A fitted model's guesses for possibly hypothetical materials

K_P in NaKCsBP₂ (space group P4/nmm, tetragonal) was studied in ML-r2SCAN with HSE06 band edges (remark: further charges may be stable), where its (+1/0) charge transition level above the VBM equals 1.24 eV. Within ML-DFT-HSE06, Ge_In in Ga₂InSb₃ (space group Cc, monoclinic) (remark: further charges may be stable) is found to have a (+1/0) charge transition level above the VBM of 0.66 eV. Within ML-DFT-HSE06, Seᵢ in Al₂CuCsSe₄ (space group Ima2, orthorhombic) (remark: further charges may be stable) is found to have a (+1/0) charge transition level above the VBM of 0.35 eV. Within ML-r2SCAN with HSE06 band edges, S on N's site in Ge3N4 (space group Fd-3m) (remark: further charges may be stable) is found to have a (+1/0) charge transition level above the VBM of 3.39 eV.